Surrogate-model predictions

ML-DFT-HSE06 gives the complex formed by a Sb-on-Si substitution and a Sn-on-C substitution in 4H-SiC an E_bind for neutral pair from neutral constituents (energy released on pairing) of -0.32 eV. surrogate DFT-HSE06 gives the complex formed by a Mo-on-Ga substitution and a F interstitial defect in GaN an E_bind for Mo_Ga••• + F_i′ ⇌ (Mo_Ga–F_i)•• (energy released on pairing) of 1.68 eV. ML-DFT-HSE06 gives Mg on Ge's site next to interstitial Li in rutile GeO2 (space group P42/mnm) an E_bind for Mg_Ge′′ + Li_i• ⇌ (Mg_Ge–Li_i)′ (energy released on pairing) of 1.18 eV. surrogate DFT-HSE06 gives the complex formed by a Fe-on-Sc substitution and a P-on-Sc substitution in cubic Sc2O3 an E_bind for Fe_Sc•• + P_Sc•• ⇌ (Fe_Sc–P_Sc)•••• (energy released on pairing) of -0.34 eV. estimated DFT-HSE06 gives the complex formed by a Nb-on-Zr substitution and a Sn-on-Zr substitution in monoclinic ZrO2 (space group P21/c) an E_bind for neutral pair from neutral constituents (energy released on pairing) of 0.04 eV. ML-estimated DFT-HSE06 predicts that the complex formed by a Mg-on-Ga substitution and a Fe interstitial defect in GaP has an E_bind for neutral pair from neutral constituents (energy released on pairing) of 1.76 eV. ML-DFT-HSE06 predicts that F on O's site next to interstitial Cr in HfO2 (space group Pca21) has an E_bind for F_O• + Cr_i•••• ⇌ (F_O–Cr_i)••••• (energy released on pairing) of -0.65 eV. ML-estimated DFT-HSE06 predicts that the complex formed by a Ca-on-Ga substitution and a Ga antisite on the As site in GaAs has an E_bind for neutral pair from neutral constituents (energy released on pairing) of 0.92 eV. ML-DFT-HSE06 gives the complex formed by a Ca-on-In substitution and a W-on-In substitution in bixbyite In2O3 (space group Ia-3) an E_bind for Ca_In′ + W_In••• ⇌ (Ca_In–W_In)•• (energy released on pairing) of 1.35 eV. surrogate DFT-HSE06 gives the complex formed by S on a lattice site and a Li interstitial defect in cubic diamond (C) an E_bind for S_C× + Li_i′ ⇌ (S_C–Li_i)′ (energy released on pairing) of 3.15 eV. ML-estimated DFT-HSE06 predicts that the complex formed by an As-on-O substitution and an In-on-Ti substitution in anatase (TiO2) has an E_bind for As_O′ + In_Ti′ ⇌ (As_O–In_Ti)′′ (energy released on pairing) of 0.06 eV. ML-predicted DFT-HSE06 predicts that the complex formed by a Re-on-B substitution and a C interstitial defect in cubic BN has an E_bind for Re_B•• + C_i× ⇌ (Re_B–C_i)•• (energy released on pairing) of 1.43 eV.